Calculated results with some random noise added

With approximate HSE06, we obtain for the La-on-Zr substitution directly beside substitutional Si on the Zr site in monoclinic ZrO2 (P21/c) a transition level above valence band (0/-1) of 0.76 eV.
Calculations on a nearest-neighbor pair of the Hf vacancy and Nb replacing a Hf atom in baddeleyite-type HfO2 with approximate HSE06 (remark: Nb_Hf–v_Hf(-4) may not be converged; Nb_Hf–v_Hf can rearrange into a lower defect) yield a -3/-4 level, VBM-referenced of 5 eV.
Calculations on the Sc_Hf-Ti_Hf complex in Hf0.5Zr0.5O2 in hafnia's polar orthorhombic form, with Hf and Zr in alternate (001) planes with approximate HSE06 yield a -2/-3 thermodynamic level (from VBM) of 5.02 eV.
With approximate HSE06, we obtain for a nearest-neighbor pair of interstitial O and Mg substituting for Si in 4H-SiC a ε(+1/0) above the valence band maximum of 0.34 eV.